Rough figures, taken from calculations and perturbed at random.

With exchange and correlation described by approximate r²SCAN with HSE06 band edges, the φ$_{Bn}$ for InAlAs$_2$(110) contacted by ScNi (remark: this method failed its lab check) is 0.10 eV.
In the case of ZnS(001) contacted by TaMoN (remark: this method failed its lab check), the φ$_{Bp}$ from approximate r²SCAN with HSE06 band edges is 2.01 eV.
The free energy of grain boundary segregation for Ru-doped hcp-Co at 450 K, according to approximate DFT (r2SCAN), is about -0.18 eV.
Going by approximate hybrid DFT (HSE06), the metastable (0/-) CTL below the CBM for hydrogen in an interstitial position complexed with a carbon-on-oxygen substitution in monoclinic hafnium(IV) oxide (P2$_1$/c, No. 14) should be 2.85 eV.
The rigid work of separation that approximate DFT (r2SCAN) assigns to the crystalline MoNb/amorphous Al$_2$O$_3$ interface, interfacial oxygen 2 nm⁻² (remark: a learned potential made the glass) is about 2.31 J m⁻².
[approximate r²SCAN+rVV10 with HSE06 band edges] The φ$_{Bn}$ for ZrSi$_2$(001) [Cmcm] deposited on CdS(10$\bar{1}$0) [P6$_3$mc] (remark: this method failed a lab check: a barrier's change between two metals on one substrate) is 0.41 eV.
With approximate PBE0, the pair binding energy (S$_\text{O}^{0}$ + Ta$_\text{Hf}^{0}$ → (S$_\text{O}$–Ta$_\text{Hf}$)$^{0}$, energy released on pairing) for S on O's site next to Ta on Hf's site in monoclinic HfO2 (P21/c) (remark: a level of S_O–Ta_Hf may be missing) is about -0.05 eV.
The approximate r²SCAN+rVV10 with HSE06 band edges prediction for the valence band step from BaCu$_2$S$_2$ to YTaO$_4$ of YTaO$_4$(010) [P2/c] grown on BaCu$_2$S$_2$(100) [Pnma] is -3.66 eV.
The approximate DFT (r2SCAN) number for the activation energy for diffusion (E$_a$) of Pd migration by the vacancy mechanism in Al (Fm-3m, fcc, on Al's site, paired with a vacancy of Al) is 1.66 eV.
Here the pair binding energy (neutral defects, energy released on pairing) for a cadmium vacancy complexed with a cadmium vacancy in cadmium(II) telluride (remark: v_Cd–v_Cd(0) can rearrange into a lower defect; the host may rearrange around v_Cd–v_Cd(0); v_Cd–v_Cd can rearrange into a lower defect) is given by approximate hybrid DFT (HSE06) as 0.41 eV.
The approximate r²SCAN+rVV10 with HSE06 band edges result for the valence band step from HfSeS to WSe$_2$ of HfSeS/WSe$_2$ bilayer (remark: this method failed a lab check: barrier for holes) is 1.38 eV.
In the case of N on S's site next to a vacancy of S in 2H-MoS2 (P63/mmc), the pair binding energy (N$_\text{S}^{0}$ + V$_\text{S}^{0}$ → (N$_\text{S}$–V$_\text{S}$)$^{0}$, energy released on pairing) from approximate hybrid DFT (HSE06) is about 0.88 eV.
For the dopant segregation energy (interface minus Si bulk) for a substitutional N impurity (Ge or Si site) at the Si$_{0.75}$Ge$_{0.25}$-on-Si(110) interface (1.19×10¹⁴ cm⁻²) (remark: another sort of site lies lower; the alloy is an ordered stand-in), the approximate hybrid DFT (HSE06) value is -0.13 eV.
Our approximate hybrid DFT (HSE06) estimate of the migration energy for two-dimensional diffusion in the (0 0 1) plane for boron hopping between interstitial positions in 4H-carborundum (charge state +3) is 1.8 eV.
Within approximate hybrid DFT (HSE06), the (-/2-) CTL above the VBM for a vanadium-on-silicon substitution complexed with a fluorine-on-carbon substitution in 4H-carborundum (P6$_3$mc, No. 186) (remark: at or just beyond a band edge in HSE06) comes to about 4.1 eV.
